Q: What does ML-DFT (r2SCAN) give for Ca3Rh2 (space group R-3) (remark: without LO-TO splitting)?
A: The highest-frequency Γ mode without LO–TO splitting is 230 cm⁻¹.

Q: What does ML-r2SCAN+rVV10 give for Ag3InTiSe4 (space group P-43m) (remark: without LO-TO splitting)?
A: The highest-frequency Γ mode without LO–TO splitting is 307 cm⁻¹.

Task: estimate the ML-DFT (r2SCAN) result for Cu3Bi7O13Br (space group F-43c) (remark: without LO-TO splitting).
Answer: highest-frequency Γ mode without LO–TO splitting 647 cm⁻¹

Q: What does ML-DFT (r2SCAN) give for NaLu2AgO4 (space group P-3m1) (remark: without LO-TO splitting)?
A: The highest-frequency Γ mode without LO–TO splitting is 628 cm⁻¹.

Q: What does ML-DFT (r2SCAN) give for Tl6Cd3Ge3P28 (space group Pna2_1) (remark: without LO-TO splitting)?
A: The highest-frequency Γ mode without LO–TO splitting is 467 cm⁻¹.

Task: estimate the ML-PBE0 result for Na2AlSn(TaO4)3 (space group Cc) (remark: without LO-TO splitting).
Answer: highest-frequency Γ mode without LO–TO splitting 963 cm⁻¹

Q: What does ML-DFT (r2SCAN) give for Na4Ag2MoW2F18 (space group P21) (remark: without LO-TO splitting)?
A: The highest-frequency Γ mode without LO–TO splitting is 631 cm⁻¹.

Q: What does ML-DFT (r2SCAN) give for SrLa(O2)2 (space group C2) (remark: without LO-TO splitting)?
A: The highest-frequency Γ mode without LO–TO splitting is 1046 cm⁻¹.

Task: estimate the ML-DFT (r2SCAN) result for CaCeN2 (space group R-3m) (remark: without LO-TO splitting).
Answer: highest-frequency Γ mode without LO–TO splitting 508 cm⁻¹

Q: What does ML-DFT (r2SCAN) give for AuOBr (space group R-3) (remark: without LO-TO splitting)?
A: The highest-frequency Γ mode without LO–TO splitting is 603 cm⁻¹.

Q: What does ML-DFT (r2SCAN) give for SrCu4Sb2 (space group I4/mcm) (remark: without LO-TO splitting)?
A: The highest-frequency Γ mode without LO–TO splitting is 207 cm⁻¹.

Task: estimate the ML-DFT (r2SCAN) result for Be2ZnSi3SbP5 (space group P-1) (remark: without LO-TO splitting).
Answer: highest-frequency Γ mode without LO–TO splitting 568 cm⁻¹

Task: estimate the ML-r2SCAN+rVV10 result for CsCd2As4 (space group Fdd2) (remark: without LO-TO splitting).
Answer: highest-frequency Γ mode without LO–TO splitting 257 cm⁻¹

Task: estimate the ML-r2SCAN+rVV10 result for Zr6In2BiTe3P (space group Imma) (remark: without LO-TO splitting).
Answer: highest-frequency Γ mode without LO–TO splitting 343 cm⁻¹

Q: What does ML-r2SCAN+rVV10 give for TiSnO3 (space group R-3) (remark: without LO-TO splitting)?
A: The highest-frequency Γ mode without LO–TO splitting is 689 cm⁻¹.

Task: estimate the ML-r2SCAN+U result for arsenic(V) oxide (space group C2/c) (remark: without LO-TO splitting).
Answer: highest-frequency Γ mode without LO–TO splitting 949 cm⁻¹

Task: estimate the ML-DFT (r2SCAN) result for SmHfTaTiO8 (space group I4_1/amd) (remark: without LO-TO splitting).
Answer: highest-frequency Γ mode without LO–TO splitting 862 cm⁻¹

Task: estimate the ML-DFT (r2SCAN) result for Fe3Zn2Ge (space group Cmmm) (remark: without LO-TO splitting).
Answer: highest-frequency Γ mode without LO–TO splitting 283 cm⁻¹

Task: estimate the ML-DFT (r2SCAN) result for KPdPbIO7 (space group P-1) (remark: without LO-TO splitting).
Answer: highest-frequency Γ mode without LO–TO splitting 720 cm⁻¹

Q: What does ML-DFT (r2SCAN) give for NaSr4V3O12 (space group I-42d) (remark: without LO-TO splitting)?
A: The highest-frequency Γ mode without LO–TO splitting is 904 cm⁻¹.

Q: What does ML-r2SCAN+rVV10 give for Rb3MgCu3Se2S2 (space group Cmme) (remark: without LO-TO splitting)?
A: The highest-frequency Γ mode without LO–TO splitting is 405 cm⁻¹.

Task: estimate the ML-r2SCAN+rVV10 result for Sc3Bi6TeS2Cl21 (space group P-1) (remark: without LO-TO splitting).
Answer: highest-frequency Γ mode without LO–TO splitting 376 cm⁻¹

Q: What does ML-DFT (r2SCAN) give for LiMoN2 (space group P-1) (remark: without LO-TO splitting)?
A: The highest-frequency Γ mode without LO–TO splitting is 758 cm⁻¹.

Task: estimate the ML-r2SCAN+rVV10 result for InTeO4 (space group P-1) (remark: without LO-TO splitting).
Answer: highest-frequency Γ mode without LO–TO splitting 762 cm⁻¹